# Learned estimates of DFT results

| Crystal | Method | Remark | Result |
|---|---|---|---|
| Hf3Ge2/AlGaSb2(001) interface | ML-r2SCAN with HSE06 band edges | this method failed a lab check | n-type SBH 0.6 eV |
| a-Co82B11P7 | ML-r2SCAN meta-GGA | a learned potential made the glass | formation energy E_f 0.0 eV atom⁻¹ |